Machine-learning estimates, not calculations

Within surrogate HSE06, the C_O-Ni_In pair in c-In2O3 (remark: shallow levels aren't counted) is found to have a thermodynamic +3/+1 level above the valence band of 2.57 eV.
Within estimated r2SCAN, interstitial B atoms with charge +1 in bulk 2H-WSe2 is found to have a migration barrier of 1.11 eV.
An interstitial F atom immediately neighbouring Lu at a site normally held by In in zinc-blende InP was studied in surrogate HSE06 (remark: shallow levels aren't counted), where its charge transition level (+1/-1) below the conduction band minimum equals 1.03 eV.
Within ML-HSE06, I(i)^+1 in BAs (space group F-43m) (zinc-blende) is found to have a migration energy of 1.93 eV.
The F_i-N_i pair in monoclinic HfO2 (space group P21/c) was studied in surrogate HSE06, where its binding energy for F_i(-1) + N_i(-3) → F_i–N_i(-4) equals -0.1 eV.
O on N's site next to interstitial vanadium (V, which isn't a vacancy) in wurtzite AlN (space group P63mc) was studied in estimated HSE06 (remark: shallow levels aren't counted), where its (0/-) level relative to the valence band maximum equals 5.1 eV.
Within estimated HSE06, a complex of a carbon atom occupying an oxygen site and yttrium substituting for silicon in α-quartz SiO2 (space group P3221) (remark: shallow levels aren't counted) is found to have a CBM-referenced depth of ε(-1/-2) of 1.95 eV.
Within ML-estimated HSE06, the Cl_C-Sr_C pair in 4H-SiC (remark: shallow levels aren't counted) is found to have a CBM-referenced depth of ε(0/-1) of 0.43 eV.